Estimates, from a fitted model

ML-estimated formation energy [eV/atom]:
NbO₀.₈₉N₀.₉₈K₀.₀₂ = -1.89
YbScO₃ = -3.84
AlCo₉P₇ = -0.58
NbTlO₄ = -2.01
NH₄Ga(SeO₄)₂ = -1.02
Sn₃TeAs₂O₁₃ = -1.58
RbCoCH₂O₅ = -1.47
RhPt₃ = 0.01
Bi₈S₉ = -0.31
Sn₄Ni = -0.16
Cd₃AgI₆Cl = -0.69
Fe₂.₈₄S₀.₀₈O₃.₉₂ = -1.66
Bi₅ClO₇ = -1.26
CaAu = -0.73
Yb3Os2 = -0.22
Ba2C = -0.02
Gd₀.₉₅Lu₀.₀₅CoO₂.₉₆₈ = -2.61
Rb₄HoCo₂I₁₁ = -1.23
HoN₂ = -1.14
MnH4NO4 = -0.87
CsZnBr₃ = -1.60
Sb₃Fe₄ = -0.04
Rb2PdBr4 [P4/mmm] = -1.40
TeI2 = -0.09